{"formula": "TaTeOx glass (Ta:Te = 77:23)", "xc": "ML-r2SCAN+rVV10", "remark": "a learned potential made the glass", "Young's modulus [GPa]": 80}
{"formula": "tetragonal Ir2Ge2O7 (100)", "sg": "I-4", "xc": "ML-r²SCAN", "surface energy per unit area [J m⁻²]": 1.1}
{"formula": "Sn–Ge–Te glass (63 at.% Sn, 21 at.% Ge and 16 at.% Te)", "xc": "ML-r²SCAN", "remark": "a learned potential made the glass", "εs": 31}
{"formula": "In3Pt/a-ZrO2 gate stack", "xc": "ML-r²SCAN", "remark": "a learned potential made the glass", "unrelaxed W_sep [J m⁻²]": 0.5}
{"formula": "orthorhombic Bi2ZnSO6 (100)", "sg": "Pbcm", "xc": "ML-r²SCAN", "ionization potential [eV]": 5.9}
{"formula": "Ca4As2Se", "sg": "Fd-3m", "xc": "ML-r2SCAN and r2SCAN+rVV10", "clamped-ion dielectric permittivity ε(∞)": 5.0}
{"formula": "monoclinic RbCu3Te2 (31-1)", "sg": "C2/m", "xc": "ML-r²SCAN", "ionization potential [eV]": 3.8}
{"formula": "tetragonal CeHf2I3Cl6", "sg": "P-4", "xc": "ML-r2SCAN+rVV10", "estimated bandgap [eV]": 0.6}